Machine-learning estimates for real and hypothetical materials (not first-principles results):

Calculations on glassy Ag40Te60 with ML-r2SCAN+rVV10 (remark: a learned potential made the glass) yield a ΔEf of 0.02 eV atom⁻¹.
Calculations on Cs3K3Si3Sn4Se9S4 in P1 with ML-r2SCAN+rVV10 yield a conduction-band effective mass of 0.92 m0.
Calculations on Y3Co2Ga3 in Cmcm with ML-r²SCAN yield a Drude plasma frequency of 2.07 eV.
With ML-r2SCAN and HSE06, we obtain for Tl2Mn3S4 in Ibam an ion-clamped dielectric constant of 6.63.